Machine-learning estimates, not calculations

- potassium hexafluorosilicate (111) [Fm-3m] grown on molybdenum ditelluride (0001) [P63/mmc]: ML-predicted r2SCAN+rVV10 work of separation 0.19 J/m2
- bismuth dioxide (100) [C2/c] grown on rubidium auride (110) [Pm-3m]: ML-predicted r2SCAN+rVV10 work of separation 1.24 J/m2
- Sc5Ge3 (10-10) [P63/mcm] grown on zirconium trialuminide (101) [I4/mmm]: ML-predicted r2SCAN+rVV10 work of separation 2.72 J/m2
- sodium (110) [Im-3m] grown on YCuS2 (100) [Pnma]: ML-predicted r2SCAN+rVV10 (remark: this method failed a lab check: work of separation) work of separation 0.74 J/m2
- nickel diantimonide (010) [Pnnm] grown on gallium nitride (11-20) [P63mc]: ML-predicted r2SCAN+rVV10 (remark: this method failed a lab check: work of separation) work of separation 0.79 J/m2
- Ir4Si5 (001) [P21/m] grown on boron subarsenide (0001) [R-3m]: ML-predicted r2SCAN+rVV10 (remark: this method failed a lab check: work of separation) work of separation 3.36 J/m2
- indium monotelluride (111) [Fm-3m] grown on vanadium monoboride (010) [Cmcm]: ML-predicted r2SCAN+rVV10 work of separation 2.63 J/m2
- titanium ditelluride (0001) [P-3m1] grown on lanthanum monotelluride (100) [Fm-3m]: ML-predicted r2SCAN+rVV10 work of separation 1.11 J/m2